Throughout this document, values are a machine-learned model's estimates of what the named functional would produce, not calculations or measurements. Some random noise has been added.

Within the estimated HSE06 approximation, the association energy (energy released on pairing, with all species neutral) for anatase TiO2 containing a single Si atom replacing O and Ni substituting for Ti as nearest neighbours takes the value about 3.2 eV.
Turning to an interstitial Au atom where Hf5Si3 meets Si(111) (remark: an idealized interface), the estimated r2SCAN segregation energy (minimum dopant energy over interface sites minus its energy within the semiconductor) amounts to -1.4 eV.
For reference, the estimated HSE06 pair binding strength (energy by which the neutral pair lies below its separate neutral constituents) for interstitial O and substitutional Sr on the Si site side by side in Si is 1.6 eV.
Density functional theory with estimated r2SCAN puts the segregation energy per dopant atom for an extra Sc atom between lattice sites at the interface that Ge(111) forms with ZrSi2 (remark: an idealized interface) at -2.2 eV.
When the Pt_i defect as a nearest neighbour of Pd on the Si sublattice in β-Si3N4 is treated with estimated HSE06, the pair binding strength (energy by which the neutral pair lies below its separate neutral constituents) is 5.2 eV.
Checked the estimated HSE06 neutral-interstitial binding energy for Ru at an interstitial site bound to a dopant-vacancy complex of composition Sb3V in germanium and got 2.1 eV.
For the Ca_Ge substitutional defect paired with the C_i defect at nearest-neighbour distance in Ge (Fd-3m) (remark: all defects neutral), the pairwise binding energy expected from estimated HSE06 is 2.2 eV.
Going by estimated r2SCAN+rVV10, the impurity-modified work of separation for the Cd(0001)/RhSi(001) (FeSi structure) interface after the addition of 1.1e15 H atoms per square centimetre (remark: this method has passed no lab check, and failed one on pairs that react) should be 0.81 J/m².
Estimated r2SCAN | a substitutional Sn atom at the plane of contact between ReSi (relaxed from COD 4124670) and Si(111) (remark: an idealized interface) | bulk-to-interface transfer energy (dopant energy at the best interface site minus that in the semiconductor) | -0.3 eV
Result for a single Al atom replacing Ge and a single C interstitial side by side in germanium, estimated HSE06 level, association energy (energy released on pairing, with all species neutral): 1.02 eV.
The estimated HSE06 prediction for the attachment energy (one extra neutral interstitial joining a neutral cluster, positive if bound) of the dopant-decorated vacancy In4V in silicon after capturing an extra W atom between lattice sites is 1.39 eV.
For an interface holding C at a coverage of 0.83 ML between Mo(110) and PtSi(111) (MnP structure) (remark: this method has passed no lab check, and failed one on pairs that react), the relaxed work of separation expected from estimated r2SCAN+rVV10 is about 1.51 J/m².
With exchange and correlation described by estimated r2SCAN, the segregation energy (minimum dopant energy over interface sites minus its energy within the semiconductor) for As occupying one Si site at the Si(110) face beneath a layer of LaIr2 (remark: an idealized interface) is about -0.6 eV.
At the estimated HSE06 level, the pair stabilization energy (energy saved by combining two neutral defects into a neutral complex) for the first-neighbour pair formed by Fe occupying one Ge site and Li substituting for Ge in SiGe, ordered as zinc blende (the real alloy is random) is about 0.5 eV.
